Ga2 In1 Sb3 (Cc), point defect Al_In / ML-HSE06 hybrid DFT (remark: further charges may be stable) / (−1/0) acceptor level above the valence band 1.0 eV
Ag7 Nb1 S6 (P1), point defect S_i / ML-r2SCAN+rVV10 with HSE06 band edges (remark: further charges may be stable) / (−1/0) acceptor level above the valence band 1.3 eV
SiSe2 (Ibam), As on Se's site / ML-HSE06 hybrid DFT (remark: further charges may be stable) / (−1/0) acceptor level above the valence band 1.6 eV
Ca2Mg2GeSi (P4mm), Li on Mg's site / ML-r2SCAN with HSE06 band edges (remark: further charges may be stable) / (−1/0) acceptor level above the valence band 0.0 eV
strontium arsenate (Sr3(AsO4)2) (R-3m), point defect Fe_As / ML-HSE06 hybrid DFT (remark: further charges may be stable) / (−1/0) acceptor level above the valence band 2.7 eV
O5 S2 Tb2 Ti2 (I4/mmm), point defect Mg_Tb / ML-DD-RSH-CAM (remark: further charges may be stable; 4f levels left out) / (−1/0) acceptor level above the valence band 0.2 eV
ordered Hf0.875Zr0.125O2 (P-1), point defect Sr_Hf / ML-DD-RSH-CAM (remark: further charges may be stable) / (−1/0) acceptor level above the valence band 1.4 eV
zinc metagermanate (ZnGeO3) (R-3), point defect N_O / ML-HSE06 hybrid DFT (remark: further charges may be stable) / (−1/0) acceptor level above the valence band 2.2 eV
F2 O3 Se2 (P-1), point defect Sb_Se / ML-HSE06 hybrid DFT (remark: further charges may be stable) / (−1/0) acceptor level above the valence band 1.9 eV
Ag1 Li1 Se3 Zr1 (P21/m), point defect Zr_Se / ML-DD-RSH-CAM (remark: further charges may be stable) / (−1/0) acceptor level above the valence band 1.2 eV
lutetium niobate (LuNbO4) (Pnc2), point defect Nb_i / ML-r2SCAN with HSE06 band edges (remark: further charges may be stable) / (−1/0) acceptor level above the valence band 4.3 eV
Ag2 Ba1 Se4 Si1 (I222), point defect V_Si / ML-DD-RSH-CAM (remark: further charges may be stable) / (−1/0) acceptor level above the valence band 0.2 eV